Machine-learning estimates, not calculations

RbLuO2(10-14)/Th3N4(0001) junction
functional: surrogate r2SCAN+rVV10
work per unit area to separate the interface into two free surfaces: 1 J/m2

LaSn3(100)/Re(0001) junction
functional: surrogate r2SCAN+rVV10
work per unit area to separate the interface into two free surfaces: 2.9 J/m2

BaAg5(11-21)/Nb3Te(100) junction
functional: surrogate r2SCAN+rVV10
work per unit area to separate the interface into two free surfaces: 2.2 J/m2

Im-3m Mo(110) on Fm-3m AcH2(110)
functional: surrogate r2SCAN+rVV10
work per unit area to separate the interface into two free surfaces: 1.7 J/m2

InTe(100)/VTc(111) junction
functional: surrogate r2SCAN+rVV10
work per unit area to separate the interface into two free surfaces: 2.5 J/m2

Fm-3m NbC(100) on Fd-3m Lu2Ti2O7(100)
functional: surrogate r2SCAN+rVV10
remark: this method failed a lab check: work of separation
work per unit area to separate the interface into two free surfaces: 1.1 J/m2

Ta(110)/LaPd3(111) junction
functional: surrogate r2SCAN+rVV10
work per unit area to separate the interface into two free surfaces: 3.5 J/m2

Al(100)/BaCu2S2(100) junction
functional: surrogate r2SCAN+rVV10
remark: this method failed a lab check: work of separation
work per unit area to separate the interface into two free surfaces: 1.7 J/m2

YSi(010)/AgInSe2(110) junction
functional: surrogate r2SCAN+rVV10
remark: this method failed a lab check: work of separation
work per unit area to separate the interface into two free surfaces: 1.6 J/m2

Si3Ge(110) [diamond structure (100)]/Xe(111) junction
functional: surrogate r2SCAN+rVV10
work per unit area to separate the interface into two free surfaces: 0.2 J/m2

YZn(110)/TiC(100) junction
functional: surrogate r2SCAN+rVV10
work per unit area to separate the interface into two free surfaces: 2.6 J/m2

β-W(100)/LaPb3(100) junction
functional: surrogate r2SCAN+rVV10
work per unit area to separate the interface into two free surfaces: 3.1 J/m2